| compound | space group | case | theory | remark | result |
|---|---|---|---|---|---|
| W(110) in contact with Al-ended Ti2AlN(0001) (211 MAX structure) | - | - | ML-r2SCAN+rVV10 | this method failed a lab check | work of interfacial separation per unit area 4.56 J/m^2 |
| cubic Rb2HfWO6 | #225 | - | ML-DFT-r2SCAN | - | m_h* 2.32 m_0 |
| monoclinic Ni8Si2P | #12 | - | ML-DFT-r2SCAN | - | ΔE_f -0.43 eV per atom |
| amorphous Mo52Si48 oxide | - | - | ML-r2SCAN with HSE06's shift | a learned potential made the glass; this method failed a lab check | estimated Tauc optical gap 4.19 eV |
| rhombohedral RbIn8Co | #166 | - | ML-DFT-r2SCAN | - | unscreened plasma frequency 3.62 eV |
| orthorhombic Ba3In2Ge2 (017) | #71 | - | ML-DFT-r2SCAN | - | electron work function 2.58 eV |
| monoclinic O15H15BrSb4 | #11 | - | ML-r2SCAN+rVV10 | - | ΔE_f -1.21 eV per atom |
| ScCrS3 | Pnma | (100) surface, from the bulk band edges | ML-DFT-HSE06 | - | valence band maximum below the vacuum level 6.61 eV |